ML estimates for real and hypothetical materials (not calculations):

Q: What does ML-r2SCAN and r2SCAN+rVV10 give for Ag2CdSiTe3Se (Cm)?
A: The total (electronic + ionic) dielectric constant is 11.3.

Q: What does ML-r2SCAN give for SnP₂O₆ (Pmmn)?
A: The total (electronic + ionic) dielectric constant is 11.6.

Q: What does ML-r2SCAN give for KLuScAlO₅ (P6₃cm)?
A: The total (electronic + ionic) dielectric constant is 12.2.

Task: estimate the ML-r2SCAN result for Na₂Mg₅BiAs₃ (R3̄).
Answer: total (electronic + ionic) dielectric constant 15.1

Q: What does ML-r2SCAN give for K₄Fe₂O₅ (P2₁/c)?
A: The total (electronic + ionic) dielectric constant is 9.2.

Q: What does ML-r2SCAN and r2SCAN+rVV10 give for As₂Se₂S (C2/m)?
A: The total (electronic + ionic) dielectric constant is 68.

Q: What does ML-r2SCAN and r2SCAN+rVV10 give for Ba₂GeS₅ (Cm)?
A: The total (electronic + ionic) dielectric constant is 11.1.

Task: estimate the ML-r2SCAN result for ordered K₀.₅Li₁.₅TiF₆ (P312).
Answer: total (electronic + ionic) dielectric constant 6.7

Task: estimate the ML-r2SCAN result for BaPtO₃ (Pbca).
Answer: total (electronic + ionic) dielectric constant 12.4

Task: estimate the ML-HSE06 result for GdHfTaO6 (P212121).
Answer: total (electronic + ionic) dielectric constant 23.2

Task: estimate the ML-r2SCAN+D4 result for AgAuI₄ (I4̄2d).
Answer: total (electronic + ionic) dielectric constant 10.4

Q: What does ML-r2SCAN give for LiP₂ (P2₁/c)?
A: The total (electronic + ionic) dielectric constant is 10.5.

Q: What does ML-r2SCAN0 give for NaCaSb (P6̄2m)?
A: The total (electronic + ionic) dielectric constant is 14.0.

Q: What does ML-r2SCAN and HSE06 give for Mg₂CaIrO₆ (P1̄)?
A: The total (electronic + ionic) dielectric constant is 16.3.

Q: What does ML-PBEsol+U give for Sc₁₀Pt₁₀S₁₄O₂₁ (Pna2₁)?
A: The total (electronic + ionic) dielectric constant is 18.5.

Q: What does ML-r2SCAN and HSE06 give for NiFe₂O₄ (P4₁22)?
A: The total (electronic + ionic) dielectric constant is 12.6.